Surrogate-model predictions

ML-r2SCAN+rVV10 run on P63/mcm Hf5Ge3(10-11) on Pm-3m CoAl(110) finished: work of separation per unit area = 3.32 J/m²
ML-r2SCAN+rVV10 run on I41/amd WB(001) on Fm-3m LaSe(100) finished: work of separation per unit area = 2.08 J/m²
ML-r2SCAN+rVV10 run on film of InP(110) on AgInS2(110) finished: work of separation per unit area = 1.38 J/m²
ML-r2SCAN+rVV10 run on Pb(111) on top of rock salt-structured NaF(110) (remark: this method failed a lab check: a work of adhesion's change between two substrates) finished: interface separation energy = 0.33 J/m²
ML-r2SCAN+rVV10 run on P63/mmc Os(0001) on Fd-3m Si(100) (remark: this method failed a lab check: work of separation) finished: work of separation per unit area = 3.63 J/m²
ML-r2SCAN+rVV10 run on film of VB2(10-11) on GeSe(100) (remark: this method failed a lab check: work of separation) finished: work of separation per unit area = 0.88 J/m²
ML-r2SCAN+rVV10 run on film of NbC(100) on In(110) finished: work of separation per unit area = 1.01 J/m²
ML-r2SCAN+rVV10 run on I4/mmm In(001) on P63/mmc V2AlC(0001) finished: work of separation per unit area = 3.03 J/m²
ML-r2SCAN+rVV10 run on film of Pt2Si3(10-10) on ScAs(100) finished: work of separation per unit area = 1.26 J/m²
ML-r2SCAN+rVV10 run on film of Ca(110) on RuSb2(101) (remark: this method failed a lab check: work of separation) finished: work of separation per unit area = 2.11 J/m²
ML-r2SCAN+rVV10 run on film of TbMg(100) on Na(100) finished: work of separation per unit area = 0.9 J/m²
ML-r2SCAN+rVV10 run on AgMg(110) on Ti-ended Ti2SnC(0001) (211 MAX structure) (remark: this method has passed no lab check, and failed one on pairs that react) finished: interface separation energy = 2.95 J/m²
ML-r2SCAN+rVV10 run on film of PtCoO2(01-12) on WSi2(001) finished: work of separation per unit area = 3.02 J/m²
ML-r2SCAN+rVV10 run on Cmcm Pd3S(111) on Cmcm NbB(001) finished: work of separation per unit area = 3.95 J/m²
ML-r2SCAN+rVV10 run on film of Pt(100) on Au(111) finished: work of separation per unit area = 3.14 J/m²
ML-r2SCAN+rVV10 run on film of V(110) on RuAl(100) finished: work of separation per unit area = 6.53 J/m²
ML-r2SCAN+rVV10 run on Cmcm SrSn(010) on Pnma BaSi2O5(100) (remark: this method failed a lab check: work of separation) finished: work of separation per unit area = 0.76 J/m²
ML-r2SCAN+rVV10 run on film of Ir(110) on CaHI(001) (remark: this method failed a lab check: work of separation) finished: work of separation per unit area = 0.74 J/m²
ML-r2SCAN+rVV10 run on P63/mmc Re(10-10) on Pmmn Cu3Sn(001) finished: work of separation per unit area = 3.76 J/m²
ML-r2SCAN+rVV10 run on film of SrPd2(100) on Y3Ge5(011) finished: work of separation per unit area = 2.57 J/m²
ML-r2SCAN+rVV10 run on film of Pt3Ge(211) on NbRh3(110) finished: work of separation per unit area = 4.78 J/m²
ML-r2SCAN+rVV10 run on film of BaSnF6(11-20) on Bi2Sn2O7(110) finished: work of separation per unit area = 0.38 J/m²
ML-r2SCAN+rVV10 run on film of NaI(100) on NaF(100) finished: work of separation per unit area = 0.29 J/m²
ML-r2SCAN+rVV10 run on P4/mmm FePt(101) on P-3m1 SiTe2(01-11) finished: work of separation per unit area = 1.96 J/m²
ML-r2SCAN+rVV10 run on film of Er(10-11) on AlTi4N3(0001) finished: work of separation per unit area = 3.26 J/m²
ML-r2SCAN+rVV10 run on film of Y2Ti2O7(100) on trigonal SiO2(01-11) finished: work of separation per unit area = 2.08 J/m²
ML-r2SCAN+rVV10 run on film of ZrTe3(001) on ZnGa2O4(100) (remark: this method failed a lab check: work of separation) finished: work of separation per unit area = 0.38 J/m²
ML-r2SCAN+rVV10 run on Al(111) on top of C40-structured TaSi2(10−11) (remark: this method has passed no lab check, and failed one on pairs that react) finished: interface separation energy = 2.55 J/m²
ML-r2SCAN+rVV10 run on film of body-centered cubic W(110) on ZrGe(001) finished: work of separation per unit area = 3.45 J/m²
ML-r2SCAN+rVV10 run on film of Ni3P(110) on A15 W(110) finished: work of separation per unit area = 4.44 J/m²
ML-r2SCAN+rVV10 run on film of Be(0001) on Ti5Al2C3(0001) finished: work of separation per unit area = 4.35 J/m²
ML-r2SCAN+rVV10 run on Pnma HfSi(001) on P6/mmm YGa2(11-20) finished: work of separation per unit area = 2.09 J/m²